README: all listed values are machine-learned estimates of what the stated method would give and should not be cited as calculations or measurements. Some random noise has been added.

Within ML-estimated HSE06, the pair binding energy (neutral charge states, negative if unbound) for Zn substituting for Si and the Zn_Si substitutional defect in adjacent positions in the SiGe (F-43m) lattice comes to about 0.3 eV.
As for an interface between Nb3Ir and Si(111) containing the Te_Si substitutional defect (remark: an idealized interface), the bulk-to-interface segregation energy with ML-estimated r2SCAN comes out at -1.7 eV.
For one Co atom in an interstitial position bound to the dopant-decorated vacancy S4V in Ge, the ML-estimated HSE06 incremental binding energy (separate cluster and interstitial minus the combined complex, all neutral) is about 1.5 eV.
Our ML-estimated HSE06 estimate of the pair binding energy for the first-neighbour pair formed by a single Na adatom and substitutional Ta on the W site in monolayer WS2 (remark: all defects neutral) is 2.4 eV.
For the As_Si substitutional defect at the Si(001) face beneath a layer of amorphous SiO1.22N0.52 (remark: an idealized interface; a learned potential made the glass), the interfacial segregation energy (energy at the preferred interface site, taking the semiconductor interior as zero) expected from ML-estimated r2SCAN is -0.7 eV.
According to ML-estimated r2SCAN+rVV10, the relaxed separation work (lower of the values for leaving the impurity on the film or on the substrate) for Tl(0001) in contact with LiTaO3(10-10) (lithium niobate structure) across an interface containing 9.9 atoms/nm² of Mn (remark: this method failed a lab check: a work of adhesion's change between two substrates) equals 1.01 J/m2.
Within the ML-estimated r2SCAN+rVV10 approximation, the relaxed film-substrate work of separation for the W(110)/α-cristobalite-type SiO2(111) interface after the addition of 7.6e14 C atoms per square centimetre (remark: this method failed a lab check: a work of adhesion's change between two substrates) takes the value about 1.01 J/m².
For hexagonal La2O3 with a vacant O site sitting right next to Se substituting for O, the ML-estimated HSE06 binding energy (cost of moving the two defects far apart, all species neutral) is about 0.25 eV.
The work of separation for quartz-type SiO2(0001) coated with W(110), with 12.2 atoms/nm² of Al at the boundary (remark: this method failed a lab check: a work of adhesion's change between two substrates), according to ML-estimated r2SCAN+rVV10, is 0.50 J/m2.
Property: interface segregation energy (lowest-energy interface site minus semiconductor bulk site); system: Sb at a site normally held by Ge at the buried interface of Tl-covered Ge(001) (remark: an idealized interface); ML-estimated r2SCAN value: about -1.5 eV.
The ML-estimated HSE06 number for the neutral-state binding energy of a single Hf interstitial and Ba on the Si sublattice in adjacent positions in the SiGe, ordered as zinc blende (the real alloy is random) lattice is about 2.7 eV.
Property: neutral binding energy (referenced to the two isolated neutral defects, positive if pairing is favoured); system: the first-neighbour pair formed by interstitial C and N on the O sublattice in MgO (Fm-3m); ML-estimated HSE06 value: 2.5 eV.
We consider the vacancy-centred InB2V cluster in Si (Fd-3m), for which the ML-estimated HSE06 total association energy (energy released when the vacancy and all dopants come together, all species neutral) is 3.1 eV.
At the ML-estimated HSE06 level, the neutral binding energy (referenced to the two isolated neutral defects, positive if pairing is favoured) for a complex of F occupying one As site and N on the As sublattice at nearest-neighbour separation in zinc-blende BAs is about 1.60 eV.
For reference, the ML-estimated r2SCAN bulk-to-interface transfer energy (dopant energy at the best interface site minus that in the semiconductor) for In at a site normally held by Si sitting between the amorphous Hf2La2O7 film and the Si(001) surface (remark: an idealized interface; a learned potential made the glass) is -0.2 eV.
What does ML-estimated r2SCAN give for the segregation energy (minimum dopant energy over interface sites minus its energy within the semiconductor) of one Cl atom in an interstitial position at the interface of amorphous La0.8Si0.2O1.6 on Si(001) (remark: an idealized interface; a learned potential made the glass)? about -5.37 eV.
